Rough figures, taken from calculations and perturbed at random.

The approximate r²SCAN+rVV10 with HSE06 band edges data give the conduction offset (film less substrate) for Pm-3m ScF3(110) covered by R-3 CaSnO3(10-14) as about -2.23 eV.
The electron barrier for Y5Si3 on Si(111), with segregated Se (remark: this method failed its lab check), according to approximate r²SCAN with HSE06 band edges, is 0.3 eV.
Approximate DFT (r2SCAN) | a Zr3Ir/a-SiO2 stack (remark: a learned potential made the glass) | unrelaxed work of separation | about 3.03 J/m²
The approximate hybrid DFT (HSE06) number for the transition level below conduction band (-2/-3) of Ba on Hf's site next to Ti on Hf's site in monoclinic HfO2 (P21/c) is 0.84 eV.
